Surrogate-model predictions

estimated r2SCAN+rVV10 run on RuB₂(001) (Pmmn) deposited on YCu₅(112̄1) (P6/mmm) finished: work of interfacial separation = 4 J/m^2